Approximate values: calculated results with some random noise added.

The approximate HSE value of the transition level ε(0/-5) measured down from the CBM for F replacing O neighboring Si replacing La ($\mathrm{F_{O}}$–$\mathrm{Si_{La}}$) in A-La$_2$O$_3$ (remark: some electrons of F_O–Si_La(-5) may be the host's own; F_O–Si_La(-5) may not be converged; the host may rearrange around F_O–Si_La(-5)) is about 0.92 eV.
In approximate r2SCAN+rVV10 with HSE06 band edges, the n-type SBH associated with Rh(001) deposited on polar orthorhombic hafnia-structured HfO$_2$(110) is 3.37 eV.
In approximate r²SCAN, the segregation energy from bulk Si$_{0.5}$Ge$_{0.5}$ associated with C substituting for Ge or Si at the Si$_{0.5}$Ge$_{0.5}$/Si(111) heterointerface (2D concentration of 0.65×10¹⁴ atoms per cm²) (remark: the alloy is an ordered stand-in) is 0.0 eV.
At the approximate HSE level, the E$_b$ for neutral defects (energy cost of separating the pair) for O replacing S neighboring O replacing S ($\mathrm{O_{S}}$–$\mathrm{O_{S}}$) in 2H-WS$_2$ (P6$_3$/mmc, hexagonal) is 0.36 eV.
Property: energy at the Ge site in the second atomic layer of Si$_{0.75}$Ge$_{0.25}$ relative to the main interface site; system: Al in place of Ge or Si at the interface of Si0.75Ge0.25 on Si(001) (1.69×10¹⁴ per cm²) (remark: the alloy is an ordered stand-in); approximate r²SCAN value: 0.0 eV.
The value we adopt for the approximate r2SCAN+rVV10 with HSE06 band edges conduction band offset of LaOCl with respect to ZrS$_3$ of the LaOCl/ZrS$_3$ vdW heterojunction is about 2.2 eV.
